# Values estimated by a neural network for known or invented materials

[ML-HSE06] Y2(CN2)3 (space group C2/m), interstitial H (remark: further charges may be stable): transition level above valence band (+1/0) = 2.43 eV
[ML-r2SCAN+rVV10 with HSE06 band edges] cubic TiIr3(100) deposited on trigonal MgBr2(0001) (remark: this method failed a lab check): electron barrier = 1.46 eV
[an ML model of a learned potential] amorphous Al60Se40 oxynitride with 34% N: density = 3.62 g/cm³
[ML-r2SCAN+rVV10] monoclinic Zn2SiS4(10-1) slab (space group C2, #5): surface energy = 0.60 J/m2